Q: What does ML-r2SCAN+rVV10 with HSE06 band edges give for the cubic NaBr(100)/cubic KCl(100) interface?
A: The valence band step from KCl to NaBr is 0.88 eV.

Q: What does ML-r2SCAN+rVV10 with HSE06 band edges give for the cubic ScN(100)/orthorhombic CsS(101) interface?
A: The valence band step from CsS to ScN is 1.00 eV.

Q: What does ML-r2SCAN+rVV10 with HSE06 band edges give for the orthorhombic Ba₂ZnSb₂(110)/cubic Li₃NbO₄(100) interface?
A: The valence band step from Li₃NbO₄ to Ba₂ZnSb₂ is 4.58 eV.

Q: What does ML-r2SCAN+rVV10 with HSE06 band edges give for the hexagonal AlN(10-10)/monoclinic ScAl₃N₄(010) [wurtzite (11-20)] interface?
A: The valence band step from ScAl₃N₄ to AlN is -0.21 eV.